Machine-learning estimates

rhombohedral ordered In1.5Ga0.5O3 (R-3, No. 148), interstitial hydrogen atom by an ML model of the study of a defect (r²SCAN, against HSE06's band edges) (remark: further charges may be stable) => energy of formation of the defect with the Fermi energy at the gap centre, in the growth limit that favours it -0.27 eV
Zn2SbN3 (Cmc21), N vacancy by ML-DD-RSH-CAM (remark: further charges may be stable) => (+/0) defect level above the top of the valence band 1.90 eV
monoclinic Cs6GeTe4S3 (C2/c, No. 15) by ML-r2SCAN meta-GGA => electron effective mass 0.97 m0
AgSbO3/KTaO3 heterojunction, strained to K0.5Ag0.5SbO3 (001) by an ML model of a dielectric-dependent hybrid with spin–orbit coupling (remark: this method failed a lab check) => conduction band lineup (KTaO3 measured from AgSbO3) 2.07 eV
monoclinic Co2GeP (P2_1/c, No. 14) by ML-r2SCAN meta-GGA => bulk modulus 191 GPa
Sc/GaN(10-10) Schottky contact by ML-r2SCAN meta-GGA => interface energy E_int -4.48 J/m^2
rhombohedral NaPaS3 (R-3, No. 148) by ML-r²SCAN and r²SCAN+rVV10 => optical permittivity ε_opt 5.51
Cu(001)/SrF2(111) interface by ML-r²SCAN+rVV10 with HSE06 band edges => n-type barrier height 3.39 eV
R-3m SnSb2Te4(0001) on P63/mmc CaIn2P2(10-10) by ML-r²SCAN+rVV10 with HSE06 band edges => valence band lineup (SnSb2Te4 measured from CaIn2P2) -0.85 eV
monoclinic Mg2NbN3 (C2/c, No. 15), tantalum at the magnesium position by ML-DD-RSH-CAM (remark: further charges may be stable) => (0/−) defect level above the top of the valence band 2.72 eV
C2O2N2Br2 (P212121), (011) surface by ML-r²SCAN+rVV10 => surface formation energy 0.14 J/m^2
tetragonal Y16InSi11 (P-4, No. 81) by ML-r²SCAN+rVV10 => elastic shear modulus 43.7 GPa
tetragonal tin (Sn) (I4_1/amd, No. 141), dilute Zn impurity by ML-r2SCAN meta-GGA => enthalpy of solution from the pure element 0.35 eV
AgVO2 (P63/mmc) by ML-r2SCAN meta-GGA => predicted energy gap 0.03 eV
Zr2Sn (Pnma), (100) surface by ML-r2SCAN meta-GGA => surface formation energy 1.65 J/m^2
(001) tetragonal YMg5Se surface (P4/mmm, No. 123) by ML-r2SCAN meta-GGA => *CO adsorption energy ΔE from r2SCAN -1.10 eV